Approximate values from a learned model for known or invented materials.

Formula; Space group; Theory; Energy separation of the spin-split valence bands [meV]
KAgTeCl₆; No. 149; ML-r2SCAN with spin–orbit coupling; 22.63
Sr₂CaBi₂; No. 72; ML-r2SCAN with spin–orbit coupling; 0.00
Sn4F6N6O; Cc; ML-r2SCAN with spin–orbit coupling; 0.30
Ba2SnPtSe5; Cmc21; ML-r2SCAN with spin–orbit coupling; 14.96